Estimated by a model fitted to DFT

| Formula | Symmetry | System | Functional | Result |
|---|---|---|---|---|
| β-Si3N4 | - | As occupying one N site immediately neighbouring the Hf_Si substitutional defect | ML-HSE06 | binding energy of the pair in charge state 0 -0.11 eV |
| α-Al2O3 | - | nearest-neighbor pair of Zn on the Al site and Be replacing an Al atom | estimated HSE06 | pair binding energy (Be_Al(+1) + Zn_Al(+1) → Be_Al–Zn_Al(+2)) 0.13 eV |
| monoclinic ZrO2 | P21/c | interstitial vanadium (V, which isn't a vacancy) next to interstitial vanadium (V, which isn't a vacancy) | ML-predicted DFT-HSE06 | pairing energy for (vanadium_i-vanadium_i)^{×} from vanadium_i^{×} + vanadium_i^{×} (energy released on pairing) 0.96 eV |
| hexagonal La2O3 | P-3m1 | Sb_La-Te_O complex | ML-estimated HSE06 | energy released by the reaction Sb_La(0) + Te_O(0) → Sb_La–Te_O(0) 1.15 eV |
| wurtzite AlN | P63mc | Sn_Al-Zn_Al complex | ML-HSE06 | binding energy associated with Sn_Al(-1) + Zn_Al(-1) → Sn_Al–Zn_Al(-2) -0.31 eV |
| HfZrO4 | Pc | nearest-neighbor pair of Li on the Hf site and an Al_Zr substitution, an ordered alloy | ML-HSE06 | binding energy associated with Al_Zr(-1) + Li_Hf(-3) → Al_Zr–Li_Hf(-4) -0.13 eV |
| hafnon (HfSiO4) | - | Ni_i defect paired with a single Ba atom replacing Hf at nearest-neighbour distance | estimated HSE06 | complex binding energy for total charge +3 1.05 eV |
| InGaZnO4 | P2/m | Cd on In's site next to Y on In's site, an ordered alloy | ML-HSE06 | defect-pair binding energy for Cd_In(0) + Y_In(0) → Cd_In–Y_In(0) 0.1 eV |
| hexagonal GaN | - | Mn on Ga's site next to interstitial O | estimated HSE06 | complex binding energy, Mn_Ga(0) + O_i(0) → Mn_Ga–O_i(0) 0.94 eV |
| 4H-SiC | - | single Li interstitial directly beside substitutional Ga on the Si site | ML-predicted HSE06 | pair binding energy for a Fermi level at mid-gap 0.78 eV |
| bixbyite In2O3 | - | C_O-N_i pair | ML-HSE06 | binding energy in the neutral charge state 3.14 eV |
| zinc-blende BAs | - | Si_As-Ti_B pair | surrogate HSE06 | binding energy (positive if they attract) (Si_As(-1) + Ti_B(0) → Si_As–Ti_B(-1)) 0.03 eV |